Task: estimate the ML-r2SCAN with HSE06 band edges result for VPd3 on a Cd2SeTe(110) substrate (remark: this method failed a lab check).
Answer: electron barrier -0.10 eV

Task: estimate the ML-r2SCAN with HSE06 band edges result for Ta2AlC on a 6H-SiC(0001) substrate (remark: this method failed a lab check).
Answer: electron barrier 0.00 eV

Q: What does ML-r2SCAN with HSE06 band edges give for Y5Sn3 on 3C-SiC(001) (remark: this method failed a lab check)?
A: The electron barrier is 0.42 eV.

Q: What does ML-r2SCAN with HSE06 band edges give for TiC on a c-BN(001) substrate (remark: this method failed a lab check)?
A: The electron barrier is 2.46 eV.

Q: What does ML-r2SCAN with HSE06 band edges give for Zr3Si2 on a 3C-SiC(100) substrate (remark: this method failed a lab check)?
A: The electron barrier is 0.41 eV.

Q: What does ML-r2SCAN with HSE06 band edges give for HfRh3 on AlGaN2(10-10) (remark: this method failed a lab check)?
A: The electron barrier is 2.04 eV.

Task: estimate the ML-r2SCAN with HSE06 band edges result for PtSn4 on Si(110), with segregated W (remark: this method failed a lab check).
Answer: electron barrier 0.64 eV

Task: estimate the ML-r2SCAN with HSE06 band edges result for Eu on an InAlAs2(001) substrate (remark: this method failed a lab check).
Answer: electron barrier 0.11 eV

Task: estimate the ML-r2SCAN with HSE06 band edges result for HfRh on a Si(100) substrate (remark: this method failed a lab check).
Answer: electron barrier 0.44 eV

Q: What does ML-r2SCAN with HSE06 band edges give for Pt2Te3 on a diamond(111) substrate (remark: this method failed a lab check)?
A: The electron barrier is 3.94 eV.

Q: What does ML-r2SCAN with HSE06 band edges give for TiGa3 on a diamond(100) substrate (remark: this method failed a lab check)?
A: The electron barrier is 3.95 eV.

Task: estimate the ML-r2SCAN with HSE06 band edges result for HfRh3 on a diamond(111) substrate (remark: this method failed a lab check).
Answer: electron barrier 4.22 eV

Task: estimate the ML-r2SCAN with HSE06 band edges result for HfPt3 on a CdSe(0001) substrate (remark: this method failed a lab check).
Answer: electron barrier -0.22 eV

Task: estimate the ML-r2SCAN with HSE06 band edges result for CuGa2 on an InP(100) substrate (remark: this method failed a lab check).
Answer: electron barrier 0.41 eV

Task: estimate the ML-r2SCAN with HSE06 band edges result for Sc3RuC4 on a diamond(100) substrate (remark: this method failed a lab check).
Answer: electron barrier 4.05 eV

Task: estimate the ML-r2SCAN with HSE06 band edges result for Ni5Ga3 on an AlN(0001) substrate (remark: this method failed a lab check).
Answer: electron barrier 2.60 eV